Estimates for ideal, clean interfaces

formula; theory; separation work [J m-2]
LaSF(001)/CuInSe₂(110) stack; ML-r2SCAN+rVV10; 0.64
Fm-3m HfO2(111) on Pnma CuSbS2(001); ML-r2SCAN+rVV10; 0.52